Estimates for ideal, clean interfaces

compound, method, remark, result
rhombohedral PtCoO2(01-12)/rhombohedral Bi2Se3(0001) stack, estimated r²SCAN+rVV10, this method failed a lab check: work of separation, interface separation energy 0.57 J m⁻²
Fddd TiSi2(010) on I4/mcm TlInTe2(100), estimated r²SCAN+rVV10, this method failed a lab check: work of separation, interface separation energy 0.89 J m⁻²
cubic CsPbBr3(110)/hexagonal InGaO3(0001) stack, estimated r²SCAN+rVV10, -, interface separation energy 0.57 J m⁻²
cubic HfIr3(100)/orthorhombic Sb2Se3(100) stack, estimated r²SCAN+rVV10, this method failed a lab check: work of separation, interface separation energy 3.05 J m⁻²
I4/mmm BaO2(001) on I-4 Cu2ZnGeTe4(001), estimated r²SCAN+rVV10, -, interface separation energy 0.67 J m⁻²
Pnma SrCaGe(001) on C2/c Y2SiO5(11-1), estimated r²SCAN+rVV10, -, interface separation energy 1.16 J m⁻²
Na(110)/Nb2O5(111) (B-type pentoxide structure) stack, estimated r²SCAN+rVV10, this method failed a lab check: a work of adhesion's change between two substrates, work of interfacial separation per unit area 1.34 J m⁻²
P213 RhSi(100) on R-3m PtCoO2(11-20), estimated r²SCAN+rVV10, -, interface separation energy 2.4 J m⁻²
rhombohedral Sr3P2O8(0001)/hexagonal BeO(0001)A stack, estimated r²SCAN+rVV10, -, interface separation energy 2.29 J m⁻²
hexagonal VB2(10-12)/tetragonal Ta2Ni(110) stack, estimated r²SCAN+rVV10, -, interface separation energy 5.1 J m⁻²
tetragonal Gd2BiO2(001)/rhombohedral CaUO4(01-12) stack, estimated r²SCAN+rVV10, this method failed a lab check: work of separation, interface separation energy 2.73 J m⁻²
cubic Bi2Ir2O7(100)/cubic LaN(100) stack, estimated r²SCAN+rVV10, this method failed a lab check: work of separation, interface separation energy 1.8 J m⁻²